Surrogate-model predictions

When Cd(0001) bonded to BaSO4(100) is calculated with ML-predicted r2SCAN+rVV10 (remark: this method failed a lab check: a work of adhesion's change between two substrates), the work of separation W_sep is 0.4 J m⁻². When cubic HfRu(110)/trigonal Ni2In3(01-11) is calculated with ML-predicted r2SCAN+rVV10, the work of separation W_sep is 2.7 J m⁻². When tetragonal Si3Ge(110) [diamond structure (100)]/mullite-type Bi2Al4O9(001) is calculated with ML-predicted r2SCAN+rVV10, the work of separation W_sep is 2 J m⁻². We ran ML-predicted r2SCAN+rVV10 on NaCl-type HoS(100)/B2 TbMg(100) and found that its work of separation W_sep is 2 J m⁻².